# Surrogate-model predictions (not simulated directly)

## triclinic Cs<sub>2</sub>MgPo<sub>2</sub> (P1)
ML-r2SCAN and r2SCAN+rVV10 results
electronic permittivity: 4.5

## MgCO<sub>3</sub>(10−14) (calcite structure)/W(110) interface
ML-r2SCAN+rVV10 with HSE06 band edges results
electron barrier: 2.5 eV

## orthorhombic As<sub>2</sub>GaLiZn (Fdd2), gallium–zinc anti-site defect pair, charge: 0
ML-r2SCAN results
energy to exchange two nearby atoms: 0.3 eV

## IrNb4Mn4 (I4/mmm), (101) surface
ML-r2SCAN results
surface energy: 2.2 J/m²

## amorphous Ge19S13Si68
ML-r2SCAN+D3 results
remark: a learned potential made the glass
predicted gap without tail states: 1.6 eV

## Fm-3m CdF<sub>2</sub>(111) contacted by Cmcm HfGe<sub>2</sub>(010), lattice match 3
ML-r2SCAN+rVV10 with HSE06 band edges results
remark: this method failed a lab check
electron barrier: 0.1 eV

## cubic RhScTc<sub>2</sub> (Fm-3m)
ML-r2SCAN, from the Fermi surface results
mean plasma frequency: 5.8 eV

## glassy GeO<sub>2</sub>/Al<sub>2</sub>O<sub>3</sub>/B<sub>2</sub>O<sub>3</sub>-doped SrO (7.8 mol% GeO<sub>2</sub>, 5.6 mol% Al<sub>2</sub>O<sub>3</sub> and 5.6 mol% B<sub>2</sub>O<sub>3</sub>)
ML-r2SCAN+rVV10 results
remark: a learned potential made the glass
formation energy: -3.0 eV/atom

## orthorhombic K<sub>3</sub>Mn<sub>2</sub>RbSb<sub>6</sub> (Pmm2)
ML-r2SCAN+rVV10 results
plasma frequency: 1.8 eV

## interface of In<sub>0.1875</sub>Al<sub>0.125</sub>Ga<sub>0.6875</sub>As<sub>0.5</sub>P<sub>0.5</sub> with Si<sub>0.65625</sub>Ge<sub>0.25</sub>Sn<sub>0.09375</sub> on Ge(110)
ML-HSE06 with spin–orbit coupling results
remark: this method failed a lab check
hole barrier from the first layer into the second: -0.5 eV

## monolayer GaS/Rh(111) interface
ML-r2SCAN+rVV10 results
unrelaxed work of separation: 1.2 J/m²

## largely disordered IrAg electrode on HfO<sub>2</sub>
ML-r2SCAN results
remark: a learned potential made the glass; this method failed a lab check
effective work function: 4.5 eV

## tetragonal Al<sub>3</sub>IrSi<sub>4</sub>Sr<sub>2</sub> (P4/nmm)
ML-r2SCAN results
shear modulus: 45 GPa

## monoclinic KLiO<sub>6</sub>V<sub>2</sub> (C2/c)
ML-r2SCAN results
mean electron mass: 7 electron masses

## Pt<sub>2</sub>Ga<sub>3</sub>/BeTe(001)
ML-r2SCAN with HSE06 band edges results
remark: this method failed a lab check
electron barrier: 1.8 eV

## GaCrGe (P-62m)
ML-r2SCAN results
bulk modulus: 79 GPa